Throughout this document, values are a machine-learned model's estimates of what the named functional would produce, not calculations or measurements. Some random noise has been added.

Q: What is the ML-estimated DFT-r2SCAN best-site segregation energy (interface minus semiconductor interior) for an extra Mn atom between lattice sites at the junction of SrSi and Ge(001) (remark: an idealized interface)? A: -2.1 eV.
We report the ML-estimated DFT-r2SCAN segregation energy (best interface site versus semiconductor bulk, negative values favour pile-up) for a single H interstitial sitting between the YSb (rock salt) film and the Ge(001) surface (remark: an idealized interface) as -1.1 eV.
For a single Pt interstitial at the interface of Ta on Si(110) (remark: an idealized interface), the bulk-to-interface transfer energy (dopant energy at the best interface site minus that in the semiconductor) expected from ML-estimated DFT-r2SCAN is about -2.9 eV.
The ML-estimated DFT-r2SCAN prediction for the segregation energy (minimum dopant energy over interface sites minus its energy within the semiconductor) of the S interstitial at the Si(110) face beneath a layer of TaB (relaxed from COD 2310099) (remark: an idealized interface) is -2.2 eV.
